Neural-network predictions for known or invented materials

With an ML model of a learned potential, we obtain for Cu47S10Si18Te25 glass a density ρ of 4.32 g/cm3.

Calculations on Pd(001) on TaN(10−10) (tungsten carbide structure) with ML-r²SCAN+rVV10 (remark: this method failed a lab check) yield a work of separation of 2.65 J/m^2.

Calculations on amorphous Ge42As9Te49 with ML-r²SCAN with HSE06's shift (remark: a learned potential made the glass; this method failed a lab check) yield an estimated Tauc gap of 0.40 eV.

Calculations on a Sr(111) coating on scheelite-structured SrMoO4(001) with ML-r²SCAN+rVV10 (remark: this method failed a lab check) yield a work of separation of 1.08 J/m^2.

Calculations on triclinic HfTi3MnFe2O11 (No. 2) with ML-r²SCAN+U yield a bulk elastic modulus of 172 GPa.

Calculations on Li2Ca2Si2O7 (P6122) with ML-r2SCAN yield a bulk elastic modulus of 96 GPa.

With ML-r²SCAN, quasi-harmonic to first order, we obtain for tetragonal TiFeNi2 (No. 139) a mean linear thermal expansion coefficient at 300 K from r2SCAN of 10.3 10⁻⁶/K.

Calculations on monoclinic KRbCuNiF6 (No. 7) with ML-r2SCAN yield a heat of formation of -2.48 eV/atom.

Calculations on α-FeSi2 on CdSe(0001) with ML-r2SCAN yield an interfacial energy of 1.64 J/m^2.

With ML-r²SCAN+rVV10, we obtain for a Ga(010) coating on antifluorite-structured Li2O(111) (remark: this method failed a lab check) a work of separation of 0.38 J/m^2.

Calculations on the TiC(100)–1L-ZrS3 interface with ML-r²SCAN+rVV10 yield a W_ad (unrelaxed) of 0.43 J/m^2.

Calculations on the (01-18) facet of rhombohedral La2Rh3Al (No. 166) with ML-r2SCAN yield a work function Φ of 3.12 eV.